# Values estimated by a neural network for possibly hypothetical materials

Calculations on BaTmSi4N7 [P6_3mc, No. 186] (temperature: 300 K) with ML-r2SCAN meta-GGA yield a frequency at 90% cumulative lattice thermal conductivity of 264 cm⁻¹.